Values estimated by a neural network for known or invented materials:

[ML-DFT (r2SCAN)] crystalline RuPt on an amorphous hafnium silicate substrate (remark: a learned potential made the glass; this method failed a lab check): gate electrode EWF = 5.3 eV
[ML-DFT (r2SCAN)] crystalline CoAlN2 on an amorphous hafnium silicate substrate (remark: a learned potential made the glass; this method failed a lab check): gate electrode EWF = 4.3 eV
[ML-DFT (r2SCAN)] Nb3Co on amorphous HfO2 with 2 O/nm² between them (remark: a learned potential made the glass; this method failed a lab check): gate electrode EWF = 3.9 eV
[ML-DFT (r2SCAN)] Cd3Zr on an amorphous hafnium silicate substrate (remark: a learned potential made the glass; this method failed a lab check): gate electrode EWF = 3.9 eV
[ML-DFT (r2SCAN)] largely disordered LuV on amorphous ZrO2 (remark: a learned potential made the glass; this method failed a lab check): gate electrode EWF = 3.5 eV
[ML-DFT (r2SCAN)] Ag3Mn on an amorphous zirconia substrate (remark: a learned potential made the glass; this method failed a lab check): gate electrode EWF = 4.0 eV
[ML-DFT (r2SCAN)] V3Ni on an amorphous alumina substrate (remark: a learned potential made the glass; this method failed a lab check): gate electrode EWF = 4.0 eV
[ML-DFT (r2SCAN)] crystalline MoW on amorphous HfO2 with 4.5 O/nm² between them (remark: a learned potential made the glass; this method failed a lab check): gate electrode EWF = 4.2 eV